{"compound": "Bi2InK3S6", "space_group": "R3m, No. 160", "method": "ML-r2SCAN + SOC", "conduction-band spin-splitting constant α [eV Å]": 0.2086}
{"compound": "AgFrK2S2", "space_group": "P4/nmm, No. 129", "method": "ML-r2SCAN + SOC", "conduction-band spin-splitting constant α [eV Å]": 0.0000}
{"compound": "HgI3Na", "space_group": "Pna21, No. 33", "method": "ML-r2SCAN + SOC", "conduction-band spin-splitting constant α [eV Å]": 0.1391}
{"compound": "AlBiFe2O6", "space_group": "C2/c, No. 15", "method": "ML-r2SCAN + SOC", "conduction-band spin-splitting constant α [eV Å]": 0.0000}